Estimates for ideal, clean interfaces

Task: estimate the ML-predicted r2SCAN+rVV10 result for a LaMg(111)/rhombohedral Al$_2$O$_3$(0001) junction (remark: this method failed a lab check: work of separation).
Answer: ideal work of separation 2.12 J/m²

Q: What does ML-predicted r2SCAN+rVV10 give for a V(110)/Lu$_2$Ti$_2$O$_7$(110) junction (remark: this method failed a lab check: work of separation)?
A: The ideal work of separation is 1.87 J/m².

Task: estimate the ML-predicted r2SCAN+rVV10 result for a CuAl(001)/Co$_2$MnGe(100) junction.
Answer: ideal work of separation 4.45 J/m²

Task: estimate the ML-predicted r2SCAN+rVV10 result for a TiH$_2$(101)/Al(100) junction.
Answer: ideal work of separation 2.05 J/m²

Q: What does ML-predicted r2SCAN+rVV10 give for an InAs(110)/OsAl$_2$(101) junction?
A: The ideal work of separation is 1.94 J/m².

Q: What does ML-predicted r2SCAN+rVV10 give for a PdTe(0001)/RbHoS$_2$(0001) junction (remark: this method failed a lab check: work of separation)?
A: The ideal work of separation is 0.43 J/m².

Task: estimate the ML-predicted r2SCAN+rVV10 result for P63/mmc Ti2InN(0001) on Cmc21 Mg2PN3(100) (remark: this method failed a lab check: work of separation).
Answer: ideal work of separation 1.55 J/m²

Q: What does ML-predicted r2SCAN+rVV10 give for a TaAs$_2$(20$\bar{1}$)/Rb$_2$O(111) junction (remark: this method failed a lab check: work of separation)?
A: The ideal work of separation is 0.64 J/m².